Estimates, from a fitted model

# ML-estimated lattice constant a [nm]; ML-estimated characteristic Debye temperature [K]; ML-estimated melting temperature T_m [K]; ML-estimated formation enthalpy per atom [eV per atom]; ML-estimated tensile modulus [GPa]
BeBa2H6 [P-3m1, No. 164]: 0.6290, 308, 1075, -0.52, 55
YHSe [P3m1]: 0.3943, 365, 1761, -1.6, 130
FeEuPO [P4/nmm, No. 129]: 0.3819, 336, 1698, -1.9, 130
Si3Sn2H4O12 [R-3c, No. 167]: 0.853, 508, 1248, -2.2, 120
PrSmTeS6 [P-3, No. 147]: 0.648, 246, 1318, -1.4, 61
Be4CsAs3 [P4/mmm, No. 123]: 0.3832, 359, 1683, -0.38, 90
ZnCs6S4 [P63mc, No. 186]: 1.021, 136, 1002, -1.3, 21
Ga2CoS4 [Fd-3m, No. 227]: 0.704, 311, 1398, -0.8, 76
HoPt0.1Au3.9 [I4/m]: 0.826, 185, 1526, -0.57, 100
SmInTa2 [Fm-3m]: 0.695, 214, 1859, -0.19, 120
Bi2CoClO4 [P4/mmm, No. 123]: 0.4355, 243, 1183, -1.3, 73
Fe0.8964Sn0.0996S0.966I0.038 [Fm-3m]: 0.827, 300, 1306, -0.55, 79
MnCeTi [Im-3m, No. 229]: 0.6053, 209, 1122, -0.11, 60
Y2C2S2O5 [I4/mmm, No. 139]: 0.6084, 333, 1154, -2.3, 69
HoH3VSO7 [P41, No. 76]: 0.728, 424, 1004, -2.0, 90
MnTe1.88S0.12 [Pa-3]: 0.727, 214, 1116, -0.44, 62
CsCa0.99Tm0.01Br2.25Cl0.75 [Pm-3m, No. 221]: 0.5509, 172, 1092, -2.4, 28
Pd5Al2In [I4/mmm, No. 139]: 0.4232, 296, 1528, -0.78, 150
Sc2Ba3O6 [I4/mmm, No. 139]: 0.4154, 362, 1926, -3.4, 130
Te3Cu2 [P-3m1, No. 164]: 0.4895, 186, 808, -0.10, 45
Ir4Cu3SrO12 [Im-3, No. 204]: 0.791, 387, 1510, -1.1, 180
YP1.74Al0.26 [P6/mmm, No. 191]: 0.841, 393, 1768, -1.3, 120
Fe0.1Bi2Se2.96S0.04 [R-3m, No. 166]: 0.4307, 172, 970, -0.30, 47
Bi2Se2.39Te0.61 [R-3m, No. 166]: 0.4154, 176, 955, -0.27, 51
BiOBr0.8Cl0.2 [P4/nmm, No. 129]: 0.3927, 175, 896, -1.2, 60
AlNbTiO [P63/mmc, No. 194]: 0.3745, 491, 1958, -1.5, 230
Zn2GeS4 [Fd-3m]: 0.977, 357, 1211, -0.73, 100
Rb2LaNaCl6 [Fm-3m]: 1.101, 189, 992, -2.4, 24
MnAg7Se5Cl [F-43m, No. 216]: 1.003, 149, 1014, -0.32, 34
IrCoInTi [F-43m, No. 216]: 0.646, 322, 1733, -0.51, 200
FeSb [F-43m, No. 216]: 0.5077, 310, 1275, -0.08, 140
Al2DyBaSi2O2N5 [P63mc, No. 186]: 0.5838, 556, 2064, -2.1, 210